Crystal & Space group & Case & Theory & Remark & Result \\
\hline
Cd5TeS4 & I-4m2 & - & ML-r²SCAN and r²SCAN+rVV10 & - & εs 9.5 \\
La3CuSnSe7 & P63 & zirconium replacing lanthanum & ML-DFT-HSE06 & further charges may be stable & (−1/0) defect level above the top of the valence band 1.89 eV \\
W3Pb & Pmmn & (001) slab & ML-DFT-r2SCAN & - & vacuum work function 4.22 eV \\
Sr2ScNbO6 & P21/c & - & ML-DFT-r2SCAN & - & direction-averaged phonon thermal conductivity of the isotopically pure crystal at 300 K from the Boltzmann transport equation with r2SCAN 3.20 W/(m K) \\
Co21Cu6Ni25Ge2 & R-3m & - & ML-DFT-r2SCAN & - & G 91 GPa \\
Ni(111) deposited on Sn-ended Zr2SnC(0001) & - & - & ML-r²SCAN+rVV10 & this method failed a lab check & work of interfacial separation per unit area 3.30 J m⁻² \\
LiMgNbO4 & P4322 & (110) slab & ML-r²SCAN+U & - & ionization potential (IP) 6.71 eV \\
crystalline PdTiN2 on amorphous ZrO2 with 2 O/nm² between them & - & - & ML-DFT-r2SCAN & a learned potential made the glass; this method failed a lab check & effective gate work function φm,eff 4.43 eV \\
Ti7SnNb8Sb8O48 & P1 & (1-10) slab & ML-DFT-r2SCAN & - & surface energy 0.86 J m⁻² \\
YAsO4 & I41/amd & - & ML-r²SCAN+rVV10 & - & G 60 GPa \\
W5MoO18 & P-3 & - & ML-r²SCAN+U & without LO-TO splitting & highest optical phonon frequency at Γ 1082 1/cm \\
YSbO4 & P2/c & (001) surface & ML-DFT-r2SCAN & - & surface energy 1.38 J m⁻² \\
Rh2Zn11 & R-3m & - & ML-DFT-r2SCAN & - & formation enthalpy -0.24 eV atom⁻¹ \\
PtF4(010)/LaYO3(001) interface & - & - & ML-r²SCAN+rVV10 with HSE06 band edges & - & hole barrier from PtF4 into LaYO3 -0.70 eV \\
Pd5Zn & C2/m & (001) slab & ML-DFT-r2SCAN & - & vacuum work function 4.85 eV \\
amorphous Al35Ni34B26Co5 oxide & - & - & ML-r²SCAN with HSE06's shift & a learned potential made the glass; this method failed a lab check & estimated Tauc gap 4.56 eV \\
RbAgHfS3 & Cmcm & neutral vacancy on the silver sublattice, Ag-rich & ML-r²SCAN+rVV10 & - & formation enthalpy 0.68 eV \\
NiCu2Sn3 & P4/mmm & - & ML-DFT-r2SCAN & - & formation enthalpy 0.04 eV atom⁻¹ \\
LiP9Ru6Rh2 & Fm-3m & (211) slab & ML-RPBE & - & adsorption energy of atomic hydrogen at the GGA-RPBE level -0.31 eV \\
Mn2AlSbO6 & P21/c & at 300 K & ML-r²SCAN+U & - & lattice contribution to thermal conductivity in the isotopically pure limit 4.9 W/(m K) \\
C2/c Bi2Se3O10(100) on Fm-3m LaBi(100) & - & - & ML-r²SCAN+rVV10 & this method failed a lab check & interface separation energy 0.94 J m⁻² \\
Ba3Fe2TiO9 & P63mc & (20-23) surface & ML-r²SCAN+rVV10 & - & ionization potential (IP) 4.51 eV \\
N3YCo4 & I4/mmm & (104) slab & ML-DFT-r2SCAN & - & vacuum work function 3.73 eV \\
amorphous Ti26Ni43B31 & - & - & ML-DFT-r2SCAN & a learned potential made the glass & density (d) 6.56 g/cm3 \\